amorphous Pb52Nb26Zr15Bi7 oxide by ML-r²SCAN+rVV10 (remark: a learned potential made the glass) -> density 6.93 g/cm³
Fe2ZnGa [P4/mmm], (101) surface by ML-r²SCAN -> surface energy 1.70 J/m2